A fitted model's guesses for materials that may not exist (not simulated directly).

Compound, Space group, Case, Theory, Remark, Result
S3SnZr, "Pnma, orthorhombic", Nb at the Zr position, ML-r2SCAN+rVV10 with HSE06 band edges, further charges may be stable, transition level above valence band (+1/0) 0.83 eV
Zr3In on CdTe(110), -, -, ML-r2SCAN with HSE06 band edges, this method failed a lab check, electron barrier -0.04 eV
Co2Ge/3C-SiC(100), -, -, ML-r²SCAN, -, interface energy 1.61 J/m²
FeLiO4Se, "Pnma, orthorhombic", -, ML-r2SCAN+U, -, predicted band gap 2.28 eV
"a-Ge–As–Se (34 at.% Ge, 17 at.% As and 49 at.% Se)", -, -, ML-r2SCAN+D3, a learned potential made the glass, formation energy -0.10 eV/atom
"TiIr3/Si(110), with segregated Ag", -, -, ML-r2SCAN with HSE06 band edges, this method failed a lab check, electron barrier 0.61 eV
CoGaPdRh, "P-1, triclinic", -, ML-r²SCAN, -, shear modulus 63 GPa
Re(10-10)–1L PbI2 interface, -, -, ML-r2SCAN+rVV10, -, unrelaxed work of separation 0.66 J/m²
Ba2CdO6Po, "Fm-3m, cubic", -, ML-r²SCAN, -, bulk modulus 116 GPa
amorphous AlNbO4 on monolayer MoS2, -, -, ML-r2SCAN with hybrid band edges, a learned potential made the glass; this method failed a lab check, electron barrier 0.99 eV
Au3HfIn6Mg11, "R-3m, rhombohedral", -, ML-r²SCAN, -, bulk modulus 60 GPa
C14H12ClIN2O4, "P-1, triclinic", -, ML-r²SCAN, -, mean lattice thermal conductivity with one isotope of each element at 300 K by the Boltzmann equation in r2SCAN 1.31 W/(m K)
monolayer Sb2Te3 on Rh(110), -, -, ML-r2SCAN+rVV10, -, unrelaxed work of separation 3.36 J/m²
BeCu/AlGaSb2(001), -, -, ML-r2SCAN with HSE06 band edges, this method failed a lab check, electron barrier 0.46 eV
NbS2–1L MoSi2N4 interface, -, -, ML-r2SCAN+rVV10 with HSE06 band edges, this method failed a lab check, electron barrier 2.00 eV
ClGe20H13O5, "P-1, triclinic", -, ML-r2SCAN+rVV10, -, electron effective mass 0.90 electron masses